# Values estimated by a neural network for known or invented materials

ML-DFT-r2SCAN gives CsNb₃O₈ [C2/c] a hole eff. mass of 6 mₑ. ML-r2SCAN+rVV10 gives C₁₆H₁₇NO [P2₁] a hole eff. mass of 9 mₑ. ML-r2SCAN+U predicts that MgMo₂O₁₄RuSn₂ [Cc] has a hole eff. mass of 14 mₑ. ML-DFT-r2SCAN predicts that BaH2 [P63/mmc] has a hole eff. mass of 0.4 mₑ. ML-r2SCAN+rVV10 gives Cl₆InRb₂Tl [P2₁/c] a hole eff. mass of 1.1 mₑ. ML-r2SCAN+rVV10 predicts that InNa₃S₆Sc₂ [C2/m] has a hole eff. mass of 1.0 mₑ. ML-r2SCAN+rVV10, without spin-orbit coupling, averaged at 300 K, over all directions gives Li3PaSe4 [P2/c] a mean hole effective mass mh* of 1.3 mₑ. ML-DFT-r2SCAN predicts that Li₄S₈Th₃ [R-3m] has a hole eff. mass of 1.7 mₑ. ML-r2SCAN+rVV10 gives Cs5KYIn2I5Cl6 [Ibca] a hole eff. mass of 1.3 mₑ. ML-DFT-r2SCAN gives Co₁₅S₃₂YZn₈ [C2] a hole eff. mass of 4 mₑ. ML-r2SCAN+rVV10 predicts that Hg2As3Br [C2/c] has a hole eff. mass of 0.7 mₑ. ML-r2SCAN+rVV10 predicts that CsLa₂SeTe₃Tl [P3m1] has a hole eff. mass of 0.7 mₑ.